# Properties predicted by machine learning for known or invented materials (not calculations)

Calculations on FeSb2Te6S13 (space group P1) with ML-r2SCAN+rVV10 yield an electron effective mass of 1.51 m_e.
Calculations on Cu diffusion via vacancies in CuAl2S4 (space group Fd-3m, no. 227) (ion charge: 2, path: the easiest) with ML-r2SCAN on a learned potential's paths yield a migration barrier of 0.81 eV.
With ML-GGA-PBEsol, we obtain for LaMn2In (space group Fm-3m) a shear modulus of 27.5 GPa.
Calculations on CsScGeBr6 (space group P2/m, no. 10) with ML-HSE yield an estimated band gap of 3.68 eV.
With ML-r2SCAN+rVV10, we obtain for a-Ga–Ge–As–Sb (26 at.% Ga, 19 at.% Ge, 49 at.% As and 6 at.% Sb) (remark: a learned potential made the glass) a formation energy of -0.10 eV/atom.
Calculations on Y6MgPt5 (space group Immm, no. 71) with ML-r²SCAN yield an estimated band gap of 0.00 eV.
Calculations on the (100) surface of NaAgTe (space group P4/nmm) with ML-r2SCAN+rVV10 yield an ionization potential of 4.33 eV.
With ML-HSE06, on the structure from r2SCANh, we obtain for BaFeGaO4 (space group Cmc2_1, no. 36) an electronic permittivity in HSE06 of 3.44.
Calculations on Ba3Ga6Cu2Pd5 (space group R3m, no. 160) with ML-r²SCAN yield a resistivity at 300 K of 47 μΩ cm.
Calculations on the (021) surface of In2NiSn2Au14 (space group Pmmn) with ML-RPBE yield an adsorption energy of S by RPBE of -0.41 eV.
Calculations on Tm11S14 (space group C2/m, no. 12) with ML-r²SCAN yield a shear modulus of 49.1 GPa.
With ML-HSE, we obtain for amorphous Sb59Mg41 oxide (remark: a learned potential made the glass) an estimated gap with tail states of 3.83 eV.